compound	space group	theory	result
triclinic AgCoO₃	P1̄	ML-HSE06	electronic permittivity 11
tetragonal Fe₂O₅Tl₆	P4₂/mnm	ML-r2SCAN+U and HSE06	electronic permittivity 7.7
trigonal BiGaO₆Te	P3̄1c	ML-r²SCAN	electronic permittivity 4.7
monoclinic GeO₁₀Y₆	C2/m	ML-r2SCAN+U	electronic permittivity 4.2
tetragonal zinc diphosphide	I4₁22	ML-r²SCAN	electronic permittivity 11
orthorhombic FeLuO₃	Pnma	ML-HSE06	electronic permittivity 5.0
trigonal O₁₇Pt₂Sr₄Ti₃Zn₃	P3	ML-r2SCAN+U and HSE06	electronic permittivity 4.5
orthorhombic strontium pyroniobate	Cmcm	ML-r2SCANh	electronic permittivity 4.3
tetragonal tristrontium silicate	I4/mcm	ML-r²SCAN	electronic permittivity 3.3
CsCr2TcAg2O12	Pnma	ML-HSE06	electronic permittivity 4.1
LiAlP4O12	Pbcn	ML-r²SCAN	electronic permittivity 2.4
trigonal Bi₂Se₂Te	P3̄m1	ML-HSE06, on the structure from r2SCAN+rVV10	electronic permittivity in HSE06 18